Surrogate-model predictions

ML-predicted r2SCAN+rVV10 gives P63/mcm Zr5Ge3(0001) on F-43m AlP(111)B (remark: this method failed a lab check: work of separation) a work of separation per unit area of 2.88 J m⁻².